Machine-learning estimates for known or invented materials (not calculations)

| Compound | Symmetry | Functional | Volume [Å³ per atom] |
|---|---|---|---|
| N2Ti5 | C2/c, No. 15 | ML-PBEsol | 12.7 |